Values estimated by a neural network for materials that may not exist (not simulated directly).

We ran ML-BEEF-vdW, on RPBE's structures on the (021) surface of ScCoSi2 (space group Pnma) and found that its S adsorption energy (BEEF-vdW) is -2.19 eV.

We ran ML-r2SCAN+rVV10 on Cs6Ba4LaUTe12 (space group P212121) and found that its G is 10.4 GPa.

We ran ML-r2SCAN+rVV10 on Pt(111)/B-terminated HfB2(0001) (remark: this method failed a lab check) and found that its work of separation (WoS) is 4.57 J m⁻².

We ran ML-r2SCAN on amorphous SiO2/HfO2 with an oxide layer of 50% Tb and 50% Tm (remark: a learned potential made the glass; this method failed a lab check; the HfO2 is largely crystalline) and found that its change in threshold voltage is -0.329 V.

When La9Ag3TeO18 (space group No. 6) is calculated with ML-r2SCAN and HSE06, the static relative permittivity is 18.0.

When 1L-BiOCl/NbN(100) is calculated with ML-r2SCAN+rVV10, the unrelaxed work of separation W_sep is 0.79 J m⁻².

We ran ML-r2SCANh on AgHI2 (space group No. 58) and found that its formation energy from the elements is -0.18 eV/atom.

When K4ZrPaTe6 (space group No. 8) is calculated with ML-r2SCAN+rVV10, the effective mass of electrons is 4.7 mₑ.